Summary
Cs4Zr2Cl10O (Pbca)
ML-estimated highest phonon frequency: 66.6 meV